Values estimated by a neural network for materials that may not exist

Sc2CdO4 (I41/amd) by ML-HSE06 (remark: without LO-TO splitting) -> top zone-centre optical mode 648 cm⁻¹
Sr2CaBr6 (P42/mnm) by ML-r2SCAN+rVV10 (remark: without LO-TO splitting) -> top zone-centre optical mode 205 cm⁻¹
RaIn₂O₄ (P2₁/m, No. 11) by ML-B3LYP (remark: without LO-TO splitting) -> top zone-centre optical mode 556 cm⁻¹
Sr12Hf6Zr5TiO36 (F-43m) by ML-r2SCAN (remark: without LO-TO splitting) -> top zone-centre optical mode 854 cm⁻¹
SrNb₂SiO₈ (P-1, No. 2) by ML-r2SCAN (remark: without LO-TO splitting) -> top zone-centre optical mode 996 cm⁻¹
Sr₂PrNiH₉ (C2/m, No. 12) by ML-r2SCAN (remark: without LO-TO splitting) -> top zone-centre optical mode 1659 cm⁻¹
KLiZnP2O7 (P21/c) by ML-r2SCANh (remark: without LO-TO splitting) -> top zone-centre optical mode 1230 cm⁻¹
Gd₂UO₆ (P2₁2₁2₁, No. 19) by ML-r2SCAN+U (remark: without LO-TO splitting) -> top zone-centre optical mode 729 cm⁻¹